{"compound": "O4 Si1 Sr2", "space_group": "P21/c, no. 14", "system": "point defect Li_Sr, in the growth that favours it most", "method": "ML-r2SCAN with HSE06 band edges", "remark": "further charges may be stable", "formation energy with the Fermi level at midgap [eV]": -0.27}
{"compound": "P63/mmc Ti2AlN(0001) on F-43m InP(110), fit 3", "method": "ML-r2SCAN+rVV10 with HSE06 band edges", "remark": "this method failed a lab check", "Schottky barrier height for electrons [eV]": 0.21}
{"compound": "Ag1 Al1 F6 Ra1", "space_group": "P312, no. 149", "method": "ML-HSE06", "clamped-ion dielectric permittivity ε(∞)": 2.11}
{"compound": "As4 P7", "space_group": "C2/c, no. 15", "method": "ML-vdW-DF3-opt2", "predicted energy band gap [eV]": 0.79}